Estimates, from a fitted model

At room temperature the ML-estimated band gap of Na$_{5}$TmFeW$_{2}$O$_{11}$ is approximately 2.29 eV.